Task: estimate the ML-r2SCAN result for a Bi4Sb2Se3(10-10) slab in P-3m1, #164.
Answer: ionization potential (IP) 4.86 eV

Task: estimate the ML-r²SCAN+rVV10 with HSE06 band edges result for Sr3Sn2O7 (001) grown on ZnO (11-20).
Answer: valence band offset (film relative to the substrate) -0.53 eV

Q: What does ML-r²SCAN+rVV10 give for non-crystalline Ga0.16Te0.73Se0.11 (remark: a learned potential made the glass)?
A: The formation energy E_f is -0.08 eV/atom.

Task: estimate the ML-r²SCAN+rVV10 with HSE06 band edges result for ThOS (001) grown on TiO2 (101) [I4_1/amd].
Answer: valence band offset (film relative to the substrate) 1.81 eV